{"formula": "Ga3PdCa4", "sg": "Pmm2", "case": "neutral V_Ca center, Ca-rich", "xc": "ML-r²SCAN", "formation enthalpy [eV]": 2.04}
{"formula": "Ir5Ti", "sg": "P6322", "case": "neutral V_Ti center, Ti-rich", "xc": "ML-r²SCAN", "formation enthalpy [eV]": 4.72}
{"formula": "Ir4SrGe2", "sg": "P4/mmm", "case": "neutral V_Sr center, Sr-rich", "xc": "ML-r²SCAN", "formation enthalpy [eV]": 3.57}
{"formula": "CuSi2", "sg": "Fm-3m", "case": "neutral V_Cu center, Cu-rich", "xc": "ML-r²SCAN", "formation enthalpy [eV]": 0.52}
{"formula": "CrFeMgO4", "sg": "Imma", "case": "neutral V_O center, O-rich", "xc": "ML-r2SCAN+U", "formation enthalpy [eV]": 5.20}
{"formula": "In2MgGeN4", "sg": "Pmn21", "case": "neutral V_N center, N-rich", "xc": "ML-r²SCAN", "formation enthalpy [eV]": 2.03}
{"formula": "HgS", "sg": "Fm-3m", "case": "neutral V_Hg center, Hg-rich", "xc": "ML-r2SCAN+rVV10", "formation enthalpy [eV]": 1.26}
{"formula": "Sr2(SeO4)2·H2O", "sg": "P3121", "case": "neutral Se vacancy, Se-rich", "xc": "ML-r²SCAN", "formation enthalpy [eV]": 5.69}
{"formula": "Pr3P6Sn5", "sg": "Pmmn", "case": "neutral V_Pr center, Pr-rich", "xc": "ML-r²SCAN", "formation enthalpy [eV]": 4.90}
{"formula": "AuPd3", "sg": "Pm-3m", "case": "neutral V_Pd center, Pd-rich", "xc": "ML-r²SCAN", "formation enthalpy [eV]": 0.98}
{"formula": "Ni3Co5AlScPrLa", "sg": "Pmn21", "case": "neutral V_Sc center, Sc-rich", "xc": "ML-r²SCAN", "formation enthalpy [eV]": 2.78}
{"formula": "Sc7Si2Te2", "sg": "Imm2", "case": "neutral V_Te center, Te-rich", "xc": "ML-r2SCAN+rVV10", "formation enthalpy [eV]": 3.96}
{"formula": "Cr3Bi2O8", "sg": "P63mc", "case": "neutral V_Bi center, Bi-rich", "xc": "ML-r2SCAN+U", "formation enthalpy [eV]": 3.62}
{"formula": "Li2RuSnN", "sg": "R-3m", "case": "neutral N vacancy, N-rich", "xc": "ML-r²SCAN", "formation enthalpy [eV]": 2.22}
{"formula": "MnCu16Sr7O24", "sg": "P1", "case": "neutral V_Mn center, Mn-rich", "xc": "ML-r2SCAN+U", "formation enthalpy [eV]": 4.33}
{"formula": "IrBa2O4", "sg": "P1", "case": "neutral V_O center, O-rich", "xc": "ML-r²SCAN", "formation enthalpy [eV]": 2.97}
{"formula": "Al2CuSbO6", "sg": "I41/amd", "case": "neutral V_Al center, Al-rich", "xc": "ML-r²SCAN", "formation enthalpy [eV]": 7.12}
{"formula": "AgInS2", "sg": "I-42d", "case": "neutral Ag vacancy, Ag-rich", "xc": "ML-r2SCAN+rVV10", "formation enthalpy [eV]": 1.03}
{"formula": "DyHfSi", "sg": "P4/nmm", "case": "neutral Hf vacancy, Hf-rich", "xc": "ML-r²SCAN", "formation enthalpy [eV]": 2.82}
{"formula": "Ni3Pb", "sg": "F-43m", "case": "neutral V_Pb center, Pb-rich", "xc": "ML-r²SCAN", "formation enthalpy [eV]": 1.10}
{"formula": "Ag12Ga9Al13Y4", "sg": "Ama2", "case": "neutral V_Ga center, Ga-rich", "xc": "ML-r²SCAN", "formation enthalpy [eV]": 0.50}
{"formula": "Ta2ZrN", "sg": "P4/nmm", "case": "neutral V_N center, N-rich", "xc": "ML-r²SCAN", "formation enthalpy [eV]": 3.81}
{"formula": "SnGeBi8Te7S7", "sg": "R-3m", "case": "neutral V_Bi center, Bi-rich", "xc": "ML-r2SCAN+rVV10", "formation enthalpy [eV]": 1.34}
{"formula": "Tm3GaNd4Se8", "sg": "R-3m", "case": "neutral V_Nd center, Nd-rich", "xc": "ML-r2SCAN+rVV10", "formation enthalpy [eV]": 1.84}